1. junction between Si and GaAs, (001) orientation, at the in-plane lattice constant of Ge: ML-HSE06 + SOC (remark: this method failed a lab check) CBO (second layer relative to the first layer) 0.69 eV
2. junction between In₀.₆₈₇₅Ga₀.₃₁₂₅As and In₀.₀₆₂₅Ga₀.₉₃₇₅Sb, (001) orientation, at the in-plane lattice constant of In₀.₁₂₅Ga₀.₈₇₅Sb: ML-HSE06 + SOC (remark: this method failed a lab check) CBO (second layer relative to the first layer) 0.79 eV
3. In0.875Ga0.125As/In0.5Al0.5As on In0.5625Al0.4375As(001): ML-HSE06 + SOC (remark: this method failed a lab check) CBO (second layer relative to the first layer) 0.68 eV
4. Al0.5Ga0.5As0.3125P0.6875/InP on InAs0.25P0.75(001): ML-HSE06 + SOC (remark: this method failed a lab check) CBO (second layer relative to the first layer) -0.15 eV
5. junction between In₀.₀₆₂₅Ga₀.₉₃₇₅Sb and In₀.₁₈₇₅Al₀.₈₁₂₅As₀.₃₇₅Sb₀.₆₂₅, (110) orientation, at the in-plane lattice constant of GaSb: ML-HSE06 + SOC (remark: this method failed a lab check) CBO (second layer relative to the first layer) 0.39 eV
6. junction between GaAs₀.₅₆₂₅Sb₀.₄₃₇₅ and In₀.₂₅Ga₀.₇₅As₀.₂₅P₀.₂₅Sb₀.₅, (001) orientation, at the in-plane lattice constant of InP: ML-HSE06 + SOC (remark: this method failed a lab check) CBO (second layer relative to the first layer) 0.06 eV
7. junction between Si₀.₉₆₈₇₅Sn₀.₀₃₁₂₅ and Ge₀.₉₆₈₇₅Sn₀.₀₃₁₂₅, (001) orientation, at the in-plane lattice constant of Si₀.₇₅Ge₀.₂₅: ML-HSE06 + SOC (remark: this method failed a lab check) CBO (second layer relative to the first layer) 0.46 eV
8. junction between Si₀.₈₇₅Sn₀.₁₂₅ and Si₀.₁₂₅Ge₀.₈₇₅, (110) orientation, at the in-plane lattice constant of Ge: ML-HSE06 + SOC (remark: this method failed a lab check) CBO (second layer relative to the first layer) 0.30 eV
9. CdS0.5625Te0.4375/In0.875Al0.125P on GaSb(001): ML-HSE06 + SOC (remark: this method failed a lab check) CBO (second layer relative to the first layer) 0.07 eV
10. junction between In₀.₃₇₅Al₀.₆₂₅As₀.₅Sb₀.₅ and Si₀.₂₅Ge₀.₇₅, (001) orientation, at the in-plane lattice constant of Si₀.₅Ge₀.₅: ML-HSE06 + SOC (remark: this method failed a lab check) CBO (second layer relative to the first layer) 0.08 eV
11. junction between Al₀.₇₅Ga₀.₂₅As₀.₂₅Sb₀.₇₅ and Al₀.₄₃₇₅Ga₀.₅₆₂₅Sb, (001) orientation, at the in-plane lattice constant of GaSb: ML-HSE06 + SOC (remark: this method failed a lab check) CBO (second layer relative to the first layer) 0.04 eV
12. junction between AlP and In₀.₂₅Ga₀.₇₅As₀.₀₆₂₅P₀.₉₃₇₅, (001) orientation, at the in-plane lattice constant of In₀.₃₇₅Al₀.₆₂₅As: ML-HSE06 + SOC (remark: this method failed a lab check) CBO (second layer relative to the first layer) 0.36 eV
13. junction between In₀.₁₈₇₅Ga₀.₈₁₂₅As₀.₃₁₂₅Sb₀.₆₈₇₅ and In₀.₃₁₂₅Al₀.₆₈₇₅As, (110) orientation, at the in-plane lattice constant of In₀.₃₁₂₅Al₀.₆₈₇₅P: ML-HSE06 + SOC (remark: this method failed a lab check) CBO (second layer relative to the first layer) 0.17 eV
14. junction between MgS and In₀.₅Ga₀.₅P, (001) orientation, at the in-plane lattice constant of GaAs: ML-HSE06 + SOC (remark: this method failed a lab check) CBO (second layer relative to the first layer) -0.46 eV
15. junction between Zn₀.₇₅Cd₀.₂₅Te and AlSb, (001) orientation, at the in-plane lattice constant of GaSb: ML-HSE06 + SOC (remark: this method failed a lab check) CBO (second layer relative to the first layer) 0.11 eV
16. In0.0625Al0.8125Ga0.125P/Al0.3125Ga0.6875P on Al0.5Ga0.5P(001): ML-HSE06 + SOC (remark: this method failed a lab check) CBO (second layer relative to the first layer) 0.31 eV
17. junction between Al₀.₈₇₅Ga₀.₁₂₅As and Zn₀.₃₇₅Mg₀.₆₂₅S₀.₅₆₂₅Te₀.₄₃₇₅, (110) orientation, at the in-plane lattice constant of Ge: ML-HSE06 + SOC (remark: this method failed a lab check) CBO (second layer relative to the first layer) 0.10 eV
18. junction between Al₀.₃₁₂₅Ga₀.₆₈₇₅Sb and In₀.₉₃₇₅Al₀.₀₆₂₅As₀.₉₃₇₅P₀.₀₆₂₅, (001) orientation, at the in-plane lattice constant of InP: ML-HSE06 + SOC (remark: this method failed a lab check) CBO (second layer relative to the first layer) -0.98 eV
19. junction between AlSb and In₀.₄₃₇₅Al₀.₅₆₂₅Sb, (001) orientation, at the in-plane lattice constant of Al₀.₁₂₅Ga₀.₈₇₅Sb: ML-HSE06 + SOC (remark: this method failed a lab check) CBO (second layer relative to the first layer) -0.03 eV
20. junction between Al₀.₅Ga₀.₅As and In₀.₃₇₅Ga₀.₆₂₅P, (001) orientation, at the in-plane lattice constant of GaSb: ML-HSE06 + SOC (remark: this method failed a lab check) CBO (second layer relative to the first layer) -0.18 eV
21. junction between Si₀.₁₅₆₂₅Ge₀.₈₄₃₇₅ and Si₀.₉₀₆₂₅Sn₀.₀₉₃₇₅, (001) orientation, at the in-plane lattice constant of Si₀.₈₇₅Ge₀.₁₂₅: ML-HSE06 + SOC (remark: this method failed a lab check) CBO (second layer relative to the first layer) -0.34 eV
22. junction between Hg₀.₁₂₅Cd₀.₈₇₅S and In₀.₅₆₂₅Ga₀.₄₃₇₅As, (001) orientation, at the in-plane lattice constant of InP: ML-HSE06 + SOC (remark: this method failed a lab check) CBO (second layer relative to the first layer) 0.01 eV
23. junction between Al₀.₆₂₅Ga₀.₃₇₅P and Al₀.₄₃₇₅Ga₀.₅₆₂₅As₀.₅P₀.₅, (110) orientation, at the in-plane lattice constant of ZnSe: ML-HSE06 + SOC (remark: this method failed a lab check) CBO (second layer relative to the first layer) 0.26 eV
24. junction between Al₀.₈₁₂₅Ga₀.₁₈₇₅N and Mg₀.₃₇₅Cd₀.₀₆₂₅Zn₀.₅₆₂₅O, (0001) orientation, at the in-plane lattice constant of ZnO: ML-HSE06 + SOC (remark: this method failed a lab check) CBO (second layer relative to the first layer) -0.99 eV